Estimates, from a fitted model

ML-estimated band gap [electron volts]
Pr$_{1.5}$Tb$_{0.5}$O$_3$, 4.1
Ga$_2$Mn$_2$BaSi$_2$S$_{10}$, 3.1
Mn0.1Fe0.9Se, 0.8
IrAsS, 1.6
Cu$_2$Se$_{0.95}$S$_{0.05}$, 1.4
GaAs$_{0.56}$P$_{0.44}$, 1.9
Sc$_3$RbS$_5$, 2.2
Cd$_3$Li$_3$Rb$_3$Sb$_4$, 0.72
Cs$_2$SnP$_{0.5}$As$_{1.5}$Se$_6$, 1.6
BiSCl$_{0.91}$I$_{0.09}$, 1.8
Cs1.72Rb0.28AgLaH6, 3.0
PdH$_4$C$_6$O$_6$, 3.1
Ag$_3$Dy$_2$KTe$_5$, 1.2
Ca0.2Yb0.8Mg2Bi2, 0.21
Te$_2$SiSe$_4$, 1.3
SmK$_6$C$_3$O$_9$, 4.8